# Surrogate-model predictions for possibly hypothetical materials (not first-principles results)

| Crystal | Space group | Theory | Predicted energy band gap [eV] |
|---|---|---|---|
| hexagonal Y$_2$Sc$_7$ | P6$_3$/mmc | ML-DFT (r2SCAN) | 0.00 |
| orthorhombic Ca$_3$Zr$_2$AlAuC$_3$ | Cmm2 | ML-DFT (r2SCAN) | 0.00 |
| monoclinic PdCu$_2$Sb$_2$ | P2$_1$/m | ML-DFT (r2SCAN) | 0.00 |
| Ni3IrW4 | I4/mmm | ML-DFT (r2SCAN) | 0.00 |